Surrogate-model predictions

When P4/mcc TaTe4(100) on P21/c ZrO2(11-1) is calculated with ML-estimated r²SCAN+rVV10 (remark: this method failed a lab check: work of separation), the work of separation is 0.41 J/m2. When Pm-3n Nb3Te(111) on a Pnnm Zr2Se(010) substrate is calculated with ML-estimated r²SCAN+rVV10, the work of separation is 2.93 J/m2. When Pm-3m VRh3(110) on C2/m Ni3Sn4(001) is calculated with ML-estimated r²SCAN+rVV10, the work of separation is 3.54 J/m2. We ran ML-estimated r²SCAN+rVV10 on I4/mcm Ta2Si(101) on P63mc GaN(10-10) (remark: this method failed a lab check: work of separation) and found that its work of separation is 2.49 J/m2. When P42/m La2Pd2O5(110) on an Ibam SiSe2(100) substrate is calculated with ML-estimated r²SCAN+rVV10, the work of separation is 0.55 J/m2. When P42/nmc ZrO2(001) on a R-3m SrCeN2(10-14) substrate is calculated with ML-estimated r²SCAN+rVV10, the work of separation is 1.55 J/m2. We ran ML-estimated r²SCAN+rVV10 on Im-3m Ta(100) on a Fm-3m Al(110) substrate and found that its work of separation is 3.87 J/m2. When the N-terminated Ti3AlN(111)/Cu(111) interface is calculated with ML-estimated r²SCAN+rVV10 (remark: this method has passed no lab check, and failed one on pairs that react), the work of separation is 2.65 J/m2.